Estimates, from a fitted model

compound | ML-estimated bandgap [eV]
Li₁.₈Rb₀.₂Ti₃O₇: 3.47
Cu₂SnO₃: 1.57
Ag₂ZnSiTe₃.₇₆O₀.₂₄: 1.42
TlAs₂BiS₆: 1.56
BaSmPO: 1.58
YCuSe₂: 1.84
GeSe₃O₈ [Ia-3, No. 206]: 4.81
GaP₀.₄₂Sb₀.₅₈: 1.25
BiSCl₀.₉₂I₀.₀₈: 1.84
GeAs2S6: 2.45
Li2SbH4: 2.41
SrMgSi₂O₆: 7.65
Zn₂V₂S₇: 1.26
CuBi(PS₃)₂: 1.48
CuSi₅S₈: 1.97
HgBrF: 2.97
K₃TaP₂O₉: 4.77
Rh₁.₉₂Co₀.₀₈S₃: 0.66
Mg3H2Se2O10: 5.43
N₂LaGa₂: 1.80
FeSe₀.₆Te₀.₄Br₇: 1.98
Li₄Fe₀.₆Co₁.₄O₅: 1.71
Er0.7Ho0.3VTe4: 0.18
CsPbI₁.₄₆Br₁.₅₄: 2.12